# Values estimated by a neural network for known or invented materials (not first-principles results)

ML-r2SCAN+rVV10 run on monolayer PbI2 on Ag(110) finished: unrelaxed work of separation = 0.4 J/m²
ML-r2SCAN+rVV10 run on 1L-α-In2Se3 (tetrahedral In down)/RuO2(110) interface finished: unrelaxed work of separation = 0.4 J/m²
ML-r2SCAN+rVV10 run on 1L-Bi2Se3/RhTe2 interface finished: unrelaxed work of separation = 0.3 J/m²
ML-r2SCAN+rVV10 run on 1L-MoSe2/TiN(110) interface finished: unrelaxed work of separation = 1.2 J/m²
ML-r2SCAN+rVV10 run on 1L-HfSe2/CoSi2(110) interface finished: unrelaxed work of separation = 0.6 J/m²
ML-r2SCAN+rVV10 run on 1L-GaSe/Pd(100) interface finished: unrelaxed work of separation = 1.2 J/m²
ML-r2SCAN+rVV10 run on 1L-h-BN/NbS2 interface finished: unrelaxed work of separation = 0.3 J/m²
ML-r2SCAN+rVV10 run on monolayer GaSe on graphite finished: unrelaxed work of separation = 0.3 J/m²
ML-r2SCAN+rVV10 run on 1L-HfS2/NbN(100) interface finished: unrelaxed work of separation = 1.5 J/m²
ML-r2SCAN+rVV10 run on 1L-MoTe2/Ni(110) interface finished: unrelaxed work of separation = 1.5 J/m²
ML-r2SCAN+rVV10 run on monolayer ZrSe2 on VSe2 finished: unrelaxed work of separation = 0.3 J/m²
ML-r2SCAN+rVV10 run on monolayer Sb2Te3 on TiSe2 finished: unrelaxed work of separation = 0.3 J/m²